Estimates for ideal, clean interfaces

ML-predicted r²SCAN+rVV10 run on C49 ZrSi2(021)/tetragonal Mn2Au(110) stack finished: ideal work of separation = 2.52 J m-2
ML-predicted r²SCAN+rVV10 run on cubic HoTl(110)/Chevrel-phase Mo3Te4(10-11) stack finished: ideal work of separation = 1.56 J m-2